{"compound": "Zn0.1875Cd0.8125Se/ZnS0.25Te0.75 on InAs(110)", "method": "ML-HSE06 + spin-orbit coupling", "remark": "this method failed a lab check", "valence band discontinuity ΔEv (positive if higher in Zn0.1875Cd0.8125Se) [eV]": -0.70}
{"compound": "CaZrO3", "space_group": "R-3c", "method": "ML-r2SCAN", "conduction-band effective mass [m0]": 0.79}
{"compound": "GaAs0.5P0.5/In0.25Ga0.75As heterojunction grown on InP(001)", "method": "ML-HSE06 + spin-orbit coupling", "remark": "this method failed a lab check", "valence band discontinuity ΔEv (positive if higher in GaAs0.5P0.5) [eV]": -0.01}
{"compound": "Sb–Te–Se glass (18 at.% Sb, 8 at.% Te and 74 at.% Se)", "method": "ML-r2SCAN+rVV10", "remark": "a learned potential made the glass", "E [GPa]": 16.3}
{"compound": "monoclinic barium yttrium oxide Ba2Y2O5", "space_group": "C2/m", "system": "K_Ba defect", "method": "ML-r2SCAN with HSE06 band edges", "remark": "further charges may be stable", "ε(0/-) − Ev [eV]": 0.92}
{"compound": "trigonal aluminum iridium oxide Al2IrO6", "space_group": "P-31m", "method": "ML-r2SCAN", "remark": "without LO-TO splitting", "highest-frequency Γ mode without LO–TO splitting [cm⁻¹]": 770}
{"compound": "orthorhombic Hf-Zr-Ga-Fe compound Hf7ZrGa2Fe3", "space_group": "Pmmn", "method": "ML-r2SCAN", "modulus of rigidity (G) [GPa]": 59}
{"compound": "tetragonal calcium tin sulfide Ca3SnS4", "space_group": "P4/mmm", "method": "ML-r2SCAN+rVV10", "hole eff. mass [m0]": 0.120}
{"compound": "TiO2(112) (I41/amd) on Rh2S3(100)", "method": "ML-r2SCAN+rVV10 with HSE06 band edges", "valence band discontinuity ΔEv (positive if higher in TiO2) [eV]": -2.74}
{"compound": "rhombohedral O24Sb6SrZr4", "space_group": "R-3", "system": "Al_Zr defect", "method": "ML-r2SCAN with HSE06 band edges", "remark": "further charges may be stable", "ε(0/-) − Ev [eV]": 1.57}
{"compound": "Hf0.71Ti0.15Al0.14Ox glass", "method": "ML-r2SCAN+rVV10", "remark": "a learned potential made the glass", "E [GPa]": 148}
{"compound": "monoclinic cesium iridium fluoride CsIrF5", "space_group": "C2/c", "method": "ML-r2SCAN", "hole eff. mass [m0]": 9.0}
{"compound": "orthorhombic O7Sb2TaY", "space_group": "C2221", "method": "ML-r2SCAN", "remark": "without LO-TO splitting", "highest-frequency Γ mode without LO–TO splitting [cm⁻¹]": 858}
{"compound": "In2Ga6Al", "space_group": "Cmmm", "method": "ML-r2SCAN", "plasma frequency [eV]": 8.11}
{"compound": "Y2Cu2O5", "space_group": "I41/amd", "system": "(100) surface", "method": "ML-r2SCAN", "ionization energy [eV]": 5.18}
{"compound": "monoclinic Fe6Hf5P7Te", "space_group": "C2/m", "method": "ML-r2SCAN", "bulk elastic modulus [GPa]": 132}
{"compound": "a-B0.6La0.4O0.91N0.39–InP interface", "method": "ML-r2SCAN with hybrid band edges", "remark": "a learned potential made the glass; this method failed a lab check", "conduction band discontinuity (B0.6La0.4O0.91N0.39 relative to InP) [eV]": 2.91}
{"compound": "monoclinic indium tin oxide In8Sn2O15", "space_group": "C2/c", "system": "(113) slab", "method": "ML-r2SCAN", "surface energy [J/m²]": 0.70}
{"compound": "Si9C glass (density 2.050 g/cm³)", "method": "ML-r2SCAN+rVV10", "remark": "a learned potential made the glass", "formation energy per atom (E_form) [eV atom⁻¹]": 0.36}
{"compound": "amorphous In81Ta12W7 oxide", "method": "ML-r2SCAN", "remark": "a learned potential made the glass", "static dielectric constant ε0": 17.9}
{"compound": "amorphous Hf73Ti22Si5 oxide", "method": "ML-r2SCAN with HSE06's shift", "remark": "a learned potential made the glass; this method failed a lab check", "predicted optical gap E_opt from Tauc extrapolation [eV]": 4.33}
{"compound": "Fe3Si5", "space_group": "P-4n2", "system": "(110) surface", "method": "ML-RPBE", "RPBE ΔE_ads(*H) [eV]": -0.41}
{"compound": "As(0001) on top of Ge(110)", "method": "ML-r2SCAN+rVV10", "remark": "this method failed a lab check", "work of separation per unit area [J/m²]": 0.72}
{"compound": "Ge14F11Zr3O5", "space_group": "P-1", "method": "ML-HSE06", "predicted band gap [eV]": 0.48}
{"compound": "orthorhombic AlHHgO5Si", "space_group": "Pnma", "system": "(011) slab", "method": "ML-r2SCAN", "ionization energy [eV]": 7.02}
{"compound": "cubic Rh-Mg compound RhMg", "space_group": "Pm-3m", "method": "ML-r2SCAN", "ρ(300 K) [uOhm cm]": 4.26}
{"compound": "tetragonal potassium scandium zirconium oxide KScZrO4", "space_group": "P-421m", "system": "(100) slab, from the bulk band edges", "method": "ML-r2SCAN+U", "ionization energy [eV]": 4.81}
{"compound": "CrSb(10-10) on top of RbSmS2(10-14)", "method": "ML-r2SCAN+rVV10 with HSE06 band edges", "remark": "this method failed a lab check; 4f levels left out", "Schottky barrier to the conduction band [eV]": 1.18}
{"compound": "rhombohedral silver rhodium sulfide AgRhS2", "space_group": "R-3m", "system": "Fe_Rh defect", "method": "ML-HSE06", "remark": "further charges may be stable", "ε(0/-) − Ev [eV]": 0.93}
{"compound": "amorphous Fe69Co20B11", "method": "ML-r2SCAN", "remark": "a learned potential made the glass", "dens. [g/cm^3]": 7.71}
{"compound": "trigonal aluminum molybdenum oxide AlMo5O9", "space_group": "P-3", "system": "(0001) slab, from the bulk band edges", "method": "ML-HSE06", "ionization energy [eV]": 4.98}
{"compound": "1L WSe2 in contact with TiC(100)", "method": "ML-r2SCAN+rVV10 with HSE06 band edges", "remark": "this method failed a lab check", "Schottky barrier to the conduction band [eV]": 0.99}